Learned estimates of DFT results for real and hypothetical materials (not first-principles results):

the a-SiO2/a-HfO2 interface with Sr–Zr oxide interlayer (cation ratio 75:25) was studied in ML-r2SCAN (remark: a learned potential made the glass; this method failed a lab check; the HfO2 is largely crystalline), where its threshold voltage shift equals -0.946 V.
Within ML-r2SCAN, CaSnF6 (space group P-31c, trigonal) (remark: without LO-TO splitting) is found to have a highest phonon wavenumber at q = 0 (without LO–TO splitting) of 620 cm^-1.
Ni(BF4)F (space group P4/n) was studied in ML-HSE06, where its optical permittivity ε_opt equals 2.10.
the niobium pentoxide(110) surface (space group I4/m, tetragonal) was studied in ML-r2SCAN, where its IP equals 7.42 eV.